Estimated by a model fitted to DFT

[ML-r²SCAN+rVV10] C2/m CoGe(001) on I4/m Hf5Te4(110): ideal work of separation (W_sep) = 2.3 J/m2
[ML-r²SCAN+rVV10] fcc Al(110)/cubic PtSn2(110) interface: ideal work of separation (W_sep) = 1.5 J/m2
[ML-r²SCAN+rVV10] cubic TiRu(111)/cubic ZnS(110) interface (remark: this method failed a lab check: work of separation): ideal work of separation (W_sep) = 2.3 J/m2
[ML-r²SCAN+rVV10] P63/mmc Mo2GaC(0001) on Pa-3 PdSb2(111): ideal work of separation (W_sep) = 3.2 J/m2
[ML-r²SCAN+rVV10] Ga(010) on Li2O(111) (antifluorite structure) (remark: this method failed a lab check: a work of adhesion's change between two substrates): separation work = 0.5 J/m2
[ML-r²SCAN+rVV10] hexagonal AuSn(10-11)/orthorhombic VB(010) interface: ideal work of separation (W_sep) = 3.2 J/m2
[ML-r²SCAN+rVV10] orthorhombic Ir2Si(010)/bcc K(110) interface: ideal work of separation (W_sep) = 1.4 J/m2
[ML-r²SCAN+rVV10] Al3Sc(111) on TaN(110) (rock salt structure) (remark: this method has passed no lab check, and failed one on pairs that react): separation work = 3.3 J/m2
[ML-r²SCAN+rVV10] AgMg(110) in contact with orthorhombic perovskite-structured CaSnO3(001) (remark: this method failed a lab check: a work of adhesion's change between two substrates): separation work = 1.8 J/m2
[ML-r²SCAN+rVV10] P6/mmm NbB2(0001) on Pm-3m HoHg(111): ideal work of separation (W_sep) = 3.5 J/m2
[ML-r²SCAN+rVV10] Ibam SiSe2(010) on Fm-3m KH(100): ideal work of separation (W_sep) = 0.2 J/m2
[ML-r²SCAN+rVV10] tetragonal MnPd(001)/monoclinic As2Te3(100) interface (remark: this method failed a lab check: work of separation): ideal work of separation (W_sep) = 2.6 J/m2
[ML-r²SCAN+rVV10] fcc Pt(111)/hexagonal Re(10-11) interface: ideal work of separation (W_sep) = 6.2 J/m2
[ML-r²SCAN+rVV10] fcc Pt(111)/rhombohedral ZnPdF6(01-12) interface (remark: this method failed a lab check: work of separation): ideal work of separation (W_sep) = 1 J/m2
[ML-r²SCAN+rVV10] fcc Au(110)/tetragonal Ta5Si3(110) interface: ideal work of separation (W_sep) = 3.8 J/m2
[ML-r²SCAN+rVV10] tetragonal Zr3Te(110)/hexagonal CrSb(10-10) interface: ideal work of separation (W_sep) = 3.1 J/m2
[ML-r²SCAN+rVV10] hexagonal Hf2S(10-12)/β-CdUO4(010) interface (remark: this method failed a lab check: work of separation): ideal work of separation (W_sep) = 3.7 J/m2
[ML-r²SCAN+rVV10] cubic PbTe(100)/hexagonal AlN(10-10) interface: ideal work of separation (W_sep) = 0.8 J/m2
[ML-r²SCAN+rVV10] cubic GaAs(111)B/fluorite CaF2(111) interface: ideal work of separation (W_sep) = 0.4 J/m2
[ML-r²SCAN+rVV10] bcc K(110)/β-WP2(111) interface: ideal work of separation (W_sep) = 1.1 J/m2
[ML-r²SCAN+rVV10] hexagonal MoN(10-10)/trigonal BaMg2Sb2(0001) interface (remark: this method failed a lab check: work of separation): ideal work of separation (W_sep) = 1.3 J/m2
[ML-r²SCAN+rVV10] cubic Mo3Si(100)/B2 HoMg(110) interface: ideal work of separation (W_sep) = 3.1 J/m2
[ML-r²SCAN+rVV10] fcc Au(110)/cation-ordered rock-salt Li3NbO4(100) interface (remark: this method failed a lab check: work of separation): ideal work of separation (W_sep) = 0.6 J/m2
[ML-r²SCAN+rVV10] orthorhombic ScGe(010)/cubic Ge(110) interface (remark: this method failed a lab check: work of separation): ideal work of separation (W_sep) = 1.9 J/m2
[ML-r²SCAN+rVV10] P6/mmm TaB2(10-12) on I4/mmm HfH2(101): ideal work of separation (W_sep) = 3 J/m2
[ML-r²SCAN+rVV10] orthorhombic BiF3(100)/hexagonal CdS(11-20) interface: ideal work of separation (W_sep) = 0.5 J/m2
[ML-r²SCAN+rVV10] P21/c Pb2O3(10-1) on P-4m2 AlInAs2(100) [zincblende (110)]: ideal work of separation (W_sep) = 2.2 J/m2
[ML-r²SCAN+rVV10] Be(0001) in contact with B-terminated rhombohedral MoB2-structured MoB2(0001) (remark: this method has passed no lab check, and failed one on pairs that react): separation work = 2.9 J/m2
[ML-r²SCAN+rVV10] Pt3Sn(111) in contact with Mg-terminated aluminium diboride-structured MgB2(0001) (remark: this method has passed no lab check, and failed one on pairs that react): separation work = 3.4 J/m2
[ML-r²SCAN+rVV10] fcc Rh(100)/tetragonal Hf5Te4(110) interface: ideal work of separation (W_sep) = 3 J/m2
[ML-r²SCAN+rVV10] Pnma TiSi(001) on I41/amd TbVO4(100) (remark: this method failed a lab check: work of separation): ideal work of separation (W_sep) = 1.6 J/m2
[ML-r²SCAN+rVV10] bcc Mo(100)/cubic SrS(100) interface (remark: this method failed a lab check: work of separation): ideal work of separation (W_sep) = 1.3 J/m2